Mg2FeGaO5 (Pmc21) was studied in ML-r2SCAN+U, where its predicted VBM–CBM gap equals 2.39 eV. Ba1 Sb2 Sn3 (P3₂21) was studied in ML-r2SCAN+rVV10, where its predicted VBM–CBM gap equals 0.14 eV.